Estimated by a model fitted to DFT

| Formula | Theory | Remark | Work of separation [J/m^2] |
|---|---|---|---|
| Fe2B(001) (I4/mcm) grown on OsP2(010) (Pnnm) | surrogate r²SCAN+rVV10 | this method failed a lab check: work of separation | 3.69 |
| P2/c YTaO4(001) on C2/m As2Te3(001) | surrogate r²SCAN+rVV10 | - | 0.41 |
| P-31m Ta2N(10-10) on Pm-3n Nb3Pt(110) | surrogate r²SCAN+rVV10 | - | 4.5 |
| Nb21S8(100) (I4/m) grown on VNi3(001) (I4/mmm) | surrogate r²SCAN+rVV10 | - | 4.03 |
| NiAs(10-11) (P6_3/mmc) grown on Bi2O2Te(101) (I4/mmm) | surrogate r²SCAN+rVV10 | this method failed a lab check: work of separation | 1.01 |
| CaSnO3(0001) (R-3) grown on K3As(0001) (P6_3/mmc) | surrogate r²SCAN+rVV10 | - | 1.28 |
| Ta(100) (Im-3m) grown on TiTe2(0001) (P-3m1) | surrogate r²SCAN+rVV10 | - | 2.08 |
| Al(100) (Fm-3m) grown on NiAs(10-10) (P6_3/mmc) | surrogate r²SCAN+rVV10 | - | 1.62 |
| CuPd(110) on a SnO2(100) substrate | surrogate r²SCAN+rVV10 | this method failed a lab check: a work of adhesion's change between two substrates | 1.29 |
| LaPt2(111) (Fd-3m) grown on MoC(10-10) (P-6m2) | surrogate r²SCAN+rVV10 | - | 3.49 |
| Pm-3m TiRe(100) on F-43m InAs(100) | surrogate r²SCAN+rVV10 | this method failed a lab check: work of separation | 3.35 |
| Ni3S2(10-11) (R32) grown on KMgH3(110) (Pm-3m) | surrogate r²SCAN+rVV10 | this method failed a lab check: work of separation | 1.11 |
| SrPd5(10-10) (P6/mmm) grown on TiO2(101) (P4_2/mnm) | surrogate r²SCAN+rVV10 | this method failed a lab check: work of separation | 1.56 |
| MoC(11-20) (P-6m2) grown on Pt(100) (Fm-3m) | surrogate r²SCAN+rVV10 | - | 5.3 |
| R-3 Ba2BiSbO6(10-14) on Fm-3m CaO(100) | surrogate r²SCAN+rVV10 | - | 0.84 |
| Li(100) (Im-3m) grown on TiRu(100) (Pm-3m) | surrogate r²SCAN+rVV10 | - | 2.6 |
| Ag(001) on a CoSi2(110) substrate | surrogate r²SCAN+rVV10 | this method has passed no lab check, and failed one on pairs that react | 2.28 |
| Nb(110) (Im-3m) grown on Si3Ge(112) (P-4m2) [diamond structure (110)] | surrogate r²SCAN+rVV10 | this method failed a lab check: work of separation | 3.63 |
| I4/mmm CsAuCl3(001) on Pnna GeAsSe(001) | surrogate r²SCAN+rVV10 | - | 0.17 |
| BaNb4O6(001) (P4/mmm) grown on LiO(10-10) (P6_3/mmc) | surrogate r²SCAN+rVV10 | this method failed a lab check: work of separation | 0.97 |
| VTc(110) (Pm-3m) grown on Ba2Nb5O9(001) (P4/mmm) | surrogate r²SCAN+rVV10 | - | 2.02 |
| PrH2(111) (Fm-3m) grown on TlInSe2(100) (I4/mcm) | surrogate r²SCAN+rVV10 | this method failed a lab check: work of separation | 0.98 |
| Pnma CaSnO3(010) on P21/m HfSe3(001) | surrogate r²SCAN+rVV10 | - | 0.43 |
| WC(10-10) (P-6m2) grown on SrHfO3(001) (Pnma) | surrogate r²SCAN+rVV10 | this method failed a lab check: work of separation | 1.74 |
| Si(110) (Fd-3m) grown on ZnAl2O4(110) (Fd-3m) | surrogate r²SCAN+rVV10 | - | 1.64 |
| YMg(110) (Pm-3m) grown on RuGe(110) (P2_13) | surrogate r²SCAN+rVV10 | this method failed a lab check: work of separation | 2.91 |
| Ir(001) on a LiCl(001) substrate | surrogate r²SCAN+rVV10 | this method failed a lab check: a work of adhesion's change between two substrates | 0.49 |
| I4/mcm Mo2B(101) on Fd-3m C(111) | surrogate r²SCAN+rVV10 | this method failed a lab check: work of separation | 5.79 |
| ThSe(100) (Fm-3m) grown on Hf3AlN(001) (Cmcm) | surrogate r²SCAN+rVV10 | - | 1.56 |
| Sn(110) (I4_1/amd) grown on ZrO2(110) (P2_1/c) | surrogate r²SCAN+rVV10 | this method failed a lab check: work of separation | 0.73 |
| Pm-3m TmMg(110) on Pnnm NiSb2(010) | surrogate r²SCAN+rVV10 | - | 2.63 |
| Fm-3m LaBi(100) on Pm-3m Mg3NF3(100) | surrogate r²SCAN+rVV10 | this method failed a lab check: work of separation | 0.48 |